Estimates, from a fitted model

# ML-estimated formation enthalpy [eV/at.]; ML-estimated mean atomic volume [Å³/atom]; ML-estimated Young's modulus E [GPa]; ML-estimated bulk modulus [GPa]
KInO₂ | -1.87, 14.3, 136, 98
BaPtCl6 | -1.51, 26, 26.7, 23.3
Zr0.8829Sn0.0981Au2 (space group P6/mmm) | -0.59, 18.3, 125, 156
Be4Ca | 0.01, 13.2, 139, 71
Nb₂Cu₂O₇ | -2.11, 12.4, 120, 87
Re₃Si | -0.16, 13.9, 346, 327
LiPt3Ti3 | -0.84, 15.4, 134, 172
Ir₂Se₃ | -0.37, 18.2, 161, 133
Co₂S₃ | -0.53, 14.8, 151, 104
ScMn₄Ga₈ | -0.30, 15.2, 155, 98
ErScO₃ | -3.94, 12.2, 230, 177
YbSi2 | -0.55, 18.3, 127, 84
Sn2Bi10Te17 | -0.21, 33, 47.4, 35.7
CdH₂ | 0.17, 12.4, 37.7, 28.4
VOs₂ | -0.11, 14.0, 365, 323
VCu₂ | 0.06, 12.4, 167, 147
TiIn | -0.24, 19.1, 149, 97
NaH₂BrO | -1.36, 15.3, 26.9, 20.8
Te₃H | 0.04, 27, 26.9, 16.9
La3O4 (space group Pnma) | -3.71, 16.8, 111, 108
Cu₃AuSe₂ | -0.16, 17.6, 49.4, 75
Y2CaCdO5 | -3.19, 13.8, 154, 127
Ti₃Ge | -0.48, 16.3, 165, 119
Cs₂NdAgCl₆ | -2.18, 31, 27.2, 25.9
BaGdO10Ta3 | -3.33, 13.5, 198, 152
Mn7GeO12 | -2.03, 10.3, 158, 174
Sm₂Ge₂O₇ pyrochlore | -2.94, 11.5, 280, 221
AlF₂ | -3.18, 13.5, 52, 33.3
Tl(CuSi)2 | 0.05, 17.0, 106, 85
clinopyroxene CaFeGe₂O₆ | -2.22, 12.1, 122, 110
Tb₂Fe₅F₂₁ (space group #2) | -3.06, 13.9, 70, 42.9
Gd₆GaC₃Cl₉ | -1.94, 23, 55, 49.4